These calculated values have been blurred a little, so none is exact.

For the electron barrier from the first layer into the second for the GaSb0.0625As0.9375/AlAs interface grown on GaAs(001), the approximate HSE06 + SOC value is 0.5 eV.
For the Ge/Ge0.78125Si0.21875 interface grown on Si0.75Ge0.25(110), the electron barrier from the first layer into the second at the approximate HSE06 + SOC level of theory is about -0.14 eV.
We consider the β-Ga1.75In0.25O3/β-Ga1.75Al0.25O3 interface grown on β-Al0.25Ga1.75O3(001), for which the approximate dielectric-dependent hybrid + SOC electron barrier from the first layer into the second is 0.2 eV.
[approximate dielectric-dependent hybrid + SOC] The electron barrier from the first layer into the second for the BiScO3/KNbO3 interface grown on KTaO3(001) (remark: this method failed a lab check: barrier for electrons) is about -1.14 eV.
We report the approximate HSE06 + SOC electron barrier from the first layer into the second for the Hg0.0625Zn0.9375S0.6875Te0.3125/MgS interface grown on GaAs(001) as about 0.4 eV.
The approximate HSE06 + SOC number for the electron barrier from the first layer into the second of the In0.25Al0.75As0.1875P0.8125/AlP0.6875As0.3125 interface grown on GaAs(110) is about -0.13 eV.
For the Ga0.4375Al0.5625N/Ga0.8125Al0.1875N interface grown on GaN(10−10), the electron barrier from the first layer into the second expected from approximate HSE06 + SOC is -0.36 eV.
